compound	method	remark	result
AlAs0.375Sb0.625/In0.375Al0.3125Ga0.3125P heterostructure (substrate: GaAs(001))	ML-HSE06 + spin-orbit coupling	this method failed a lab check	band offset CBM(In0.375Al0.3125Ga0.3125P) − CBM(AlAs0.375Sb0.625) 0.17 eV
Hg0.3125Cd0.6875Te/Cd0.8125Mg0.1875Se0.25Te0.75 heterostructure (substrate: CdTe(001))	ML-HSE06 + spin-orbit coupling	this method failed a lab check	band offset CBM(Cd0.8125Mg0.1875Se0.25Te0.75) − CBM(Hg0.3125Cd0.6875Te) 0.36 eV
GaAs0.625Sb0.375/AlSb on AlAs0.5Sb0.5(001)	ML-HSE06 + spin-orbit coupling	this method failed a lab check	band offset CBM(AlSb) − CBM(GaAs0.625Sb0.375) 0.53 eV
Ge/Si0.15625Ge0.84375 heterostructure (substrate: Si(110))	ML-HSE06 + spin-orbit coupling	this method failed a lab check	band offset CBM(Si0.15625Ge0.84375) − CBM(Ge) -0.02 eV
In0.5625Al0.4375As0.3125P0.6875/In0.8125Al0.1875As on In0.25Al0.75Sb(001)	ML-HSE06 + spin-orbit coupling	this method failed a lab check	band offset CBM(In0.8125Al0.1875As) − CBM(In0.5625Al0.4375As0.3125P0.6875) -0.48 eV
Al0.4375Ga0.5625As/AlAs0.6875P0.3125 heterostructure (substrate: Si(110))	ML-HSE06 + spin-orbit coupling	this method failed a lab check	band offset CBM(AlAs0.6875P0.3125) − CBM(Al0.4375Ga0.5625As) -0.31 eV
AlSb/In0.875Al0.125As0.375P0.625 on GaSb(110)	ML-HSE06 + spin-orbit coupling	this method failed a lab check	band offset CBM(In0.875Al0.125As0.375P0.625) − CBM(AlSb) -1.13 eV
Zn0.5625Cd0.4375Se/MgS0.3125Se0.6875 on InP(110)	ML-HSE06 + spin-orbit coupling	this method failed a lab check	band offset CBM(MgS0.3125Se0.6875) − CBM(Zn0.5625Cd0.4375Se) 0.92 eV